Estimated by a model fitted to DFT

cubic Au(111)/rhombohedral RhF3(0001) junction by ML-predicted r²SCAN+rVV10 (remark: this method failed a lab check: work of separation) => work of separation 1.3 J/m²
P-6m2 MoP(10-11) on P42/mnm TaO2(110) by ML-predicted r²SCAN+rVV10 => work of separation 1.8 J/m²
hexagonal ScB2(0001)/hexagonal Hf(0001) junction by ML-predicted r²SCAN+rVV10 => work of separation 8.5 J/m²
tetragonal Ti2N(110)/trigonal Zr5Te6(10-10) junction by ML-predicted r²SCAN+rVV10 => work of separation 2.5 J/m²
trigonal La2O3(0001)/rhombohedral RbHoS2(11-20) junction by ML-predicted r²SCAN+rVV10 => work of separation 0.8 J/m²
La(001) bonded to Li-terminated LiAlO2(101) by ML-predicted r²SCAN+rVV10 (remark: this method failed a lab check: a work of adhesion's change between two substrates) => work of separation 0.8 J/m²
tetragonal V3B2(100)/tetragonal TaBO4(110) junction by ML-predicted r²SCAN+rVV10 (remark: this method failed a lab check: work of separation) => work of separation 2 J/m²
trigonal CaMg2As2(10-11)/trigonal Ag2BaS2(10-11) junction by ML-predicted r²SCAN+rVV10 => work of separation 1.2 J/m²